ML-r2SCAN+rVV10 predicts that Fm-3m CaTe(100) on R-3m RbLaO2(0001) (remark: this method failed a lab check) has a work of separation of 0.2 J/m².

ML-r2SCAN+rVV10 predicts that a film of trigonal TiSe$_{2}$ (0001) on tetragonal SnO (001) (remark: this method failed a lab check) has a work of separation of 0.4 J/m².

ML-r2SCAN+rVV10 gives a film of L12 ScRh$_{3}$ (100) on fcc Cu (111), coincidence cell 2 (remark: this method failed a lab check) a work of separation of 3.8 J/m².

ML-r2SCAN+rVV10 gives a film of tetragonal FePt (001) on tetragonal SnO$_{2}$ (100) (remark: this method failed a lab check) a work of separation of 2.8 J/m².

ML-r2SCAN+rVV10 predicts that a film of tetragonal Zr$_{2}$Ni (110) on SnTiSe$_{3}$ (100) (P4mm), coincidence cell 2 (remark: this method failed a lab check) has a work of separation of 2.8 J/m².

ML-r2SCAN+rVV10 predicts that a film of bcc W (100) on cubic LuMg (100) (remark: this method failed a lab check) has a work of separation of 4.1 J/m².

ML-r2SCAN+rVV10 predicts that a film of hexagonal CuAlO$_{2}$ (10$\bar{1}$0) on orthorhombic K$_{2}$Se$_{3}$ (010) (remark: this method failed a lab check) has a work of separation of 0.5 J/m².

ML-r2SCAN+rVV10 gives a film of fcc Al (111) on cubic PtAl (100) (remark: this method failed a lab check) a work of separation of 2.5 J/m².

ML-r2SCAN+rVV10 gives a film of fluorite CaF$_{2}$ (111) on antiperovskite K$_{3}$AuO (100) (remark: this method failed a lab check) a work of separation of 0.4 J/m².

ML-r2SCAN+rVV10 predicts that F-43m ZnTe(110) on Fm-3m Cu(110), fit 3 (remark: this method failed a lab check) has a work of separation of 1.5 J/m².

ML-r2SCAN+rVV10 gives a film of hexagonal Mg (0001) on β′-NbRu (101) (remark: this method failed a lab check) a work of separation of 2.6 J/m².

ML-r2SCAN+rVV10 predicts that a film of rhombohedral Sr$_{3}$P$_{2}$O$_{8}$ (0001) on orthorhombic Ni$_{2}$Ge (001) (remark: this method failed a lab check) has a work of separation of 0.9 J/m².

ML-r2SCAN+rVV10 predicts that a film of orthorhombic BaB$_{2}$Se$_{6}$ (001) on trigonal SrMg$_{2}$As$_{2}$ (0001) (remark: this method failed a lab check) has a work of separation of 0.4 J/m².

ML-r2SCAN+rVV10 gives a film of wurtz-stannite Cu$_{2}$ZnSiS$_{4}$ (110) on tetragonal SrO$_{2}$ (001) (remark: this method failed a lab check) a work of separation of 0.4 J/m².

ML-r2SCAN+rVV10 predicts that a film of bcc Mo (110) on orthorhombic CaTi$_{2}$O$_{4}$ (010) (remark: this method failed a lab check) has a work of separation of 2.7 J/m².

ML-r2SCAN+rVV10 gives a film of fcc Pt (111) on cubic Cs$_{2}$SnCl$_{6}$ (111) (remark: this method failed a lab check) a work of separation of 0.4 J/m².

ML-r2SCAN+rVV10 predicts that R-3m Bi2Te2S(0001) on P42/mnm TiO2(100) (remark: this method failed a lab check) has a work of separation of 0.2 J/m².

ML-r2SCAN+rVV10 gives a film of cubic YPt$_{3}$ (111) on rhombohedral Pt$_{2}$Te$_{3}$ (0001) (remark: this method failed a lab check) a work of separation of 1.6 J/m².

ML-r2SCAN+rVV10 gives a film of zircon-type ZrSiO$_{4}$ (110) on SiO$_{2}$ (100) (I$\bar{4}$2d), coincidence cell 2 (remark: this method failed a lab check) a work of separation of 2.3 J/m².

ML-r2SCAN+rVV10 gives a film of cubic VN (100) on hexagonal BaAgP (11$\bar{2}$0), coincidence cell 3 (remark: this method failed a lab check) a work of separation of 1.0 J/m².

ML-r2SCAN+rVV10 predicts that a film of tetragonal Sn (100) on orthorhombic LaYO$_{3}$ (100) (remark: this method failed a lab check) has a work of separation of 0.9 J/m².

ML-r2SCAN+rVV10 gives a film of orthorhombic perovskite NaMgF$_{3}$ (010) on orthorhombic LaInO$_{3}$ (001), coincidence cell 2 (remark: this method failed a lab check) a work of separation of 1.4 J/m².

ML-r2SCAN+rVV10 gives a film of cubic TiN (100) on tetragonal AgYTe$_{2}$ (100) (remark: this method failed a lab check) a work of separation of 0.5 J/m².

ML-r2SCAN+rVV10 gives a film of tetragonal HgCdTe$_{2}$ (001) [zincblende (100)] on cubic BeSe (110) (remark: this method failed a lab check) a work of separation of 0.2 J/m².

ML-r2SCAN+rVV10 gives a film of orthorhombic SrBi$_{2}$Ta$_{2}$O$_{9}$ (100) on cubic C (111) (remark: this method failed a lab check) a work of separation of 3.9 J/m².

ML-r2SCAN+rVV10 gives a film of tetragonal CuGaTe$_{2}$ (110) on olivine-type Ca$_{2}$GeO$_{4}$ (010) (remark: this method failed a lab check) a work of separation of 0.8 J/m².

ML-r2SCAN+rVV10 predicts that a film of cubic Rb$_{2}$S (110) on fcc Au (110), coincidence cell 3 (remark: this method failed a lab check) has a work of separation of 1.2 J/m².

ML-r2SCAN+rVV10 gives a film of rock-salt MgO (100) on B2 HoRh (111), coincidence cell 4 (remark: this method failed a lab check) a work of separation of 1.3 J/m².

ML-r2SCAN+rVV10 predicts that a film of orthorhombic Ag$_{3}$AsS$_{4}$ (010) on trigonal SrMg$_{2}$As$_{2}$ (0001) (remark: this method failed a lab check) has a work of separation of 0.8 J/m².

ML-r2SCAN+rVV10 predicts that a film of trigonal Ge$_{2}$Sb$_{2}$Te$_{5}$ (0001) on tetragonal Cu$_{2}$CdSiTe$_{4}$ (103) (remark: this method failed a lab check) has a work of separation of 0.3 J/m².

ML-r2SCAN+rVV10 predicts that a film of fcc Al (100) on cubic GaP (110) (remark: this method failed a lab check) has a work of separation of 1.1 J/m².

ML-r2SCAN+rVV10 predicts that a film of cubic RuAl (100) on orthorhombic GeSe (100) (remark: this method failed a lab check) has a work of separation of 3.5 J/m².